Machine-learning estimates, not calculations

surrogate HSE06 gives the Au_Si substitutional defect immediately neighbouring one In atom in place of a host C atom in 4H-SiC (P63mc) (remark: shallow levels aren't counted) a CBM-referenced depth of ε(-2/-3) of 0.11 eV.
ML-estimated HSE06 gives the nearest-neighbour pair of interstitial Cr and the In_Ga substitutional defect in wurtzite GaN (P63mc) (remark: shallow levels aren't counted) a +1/0 level below the conduction band minimum of 0.44 eV.
ML-HSE06 predicts that the Al_B-Ga_N complex in bulk hexagonal BN (remark: shallow levels aren't counted) has a transition level below conduction band (+1/0) of 3.02 eV.
ML-estimated HSE06 predicts that a gold atom occupying a germanium site next to substitutional antimony on the silicon sublattice in zinc-blende SiGe (F-43m) (an ordered alloy) (remark: shallow levels aren't counted) has a transition level below conduction band (-1/-2) of 0.04 eV.